Neural-network predictions for known or invented materials.

Calculations on Rb15V16O8 (space group P4mm) with ML-DFT (r2SCAN) yield a resistivity at 300 K of 48 μΩ cm.